1. Ac2Ge2O7 [P21/c]: ML-DFT-HSE06 index of refraction 1.79
2. YTaO4 (yttrium orthotantalate) [C2/m]: ML-DFT-r2SCAN index of refraction 1.95
3. Al4Ge5InNaO20Tl4 [P-4]: ML-HSE06, of the electrons alone, at long wavelengths index of refraction 1.75
4. PrAlO3 (praseodymium orthoaluminate) [P-421m]: ML-r2SCAN, of the electrons alone, at long wavelengths index of refraction 2.03